Learned estimates of DFT results for possibly hypothetical materials:

Within ML-DFT-PBEsol, ScC₃Bi₄ in P4/mmm, No. 123 is found to have a bulk modulus of 47.7 GPa.
LaRuGe₄ in P4₁, No. 76 was studied in ML-DFT-r2SCAN, where its bulk modulus equals 101 GPa.
MgY2VO6 in P1 was studied in ML-r²SCAN+U, where its bulk modulus equals 156 GPa.
Within ML-r²SCAN+U, LiNb₄O₁₀ in P1, No. 1 is found to have a bulk modulus of 152 GPa.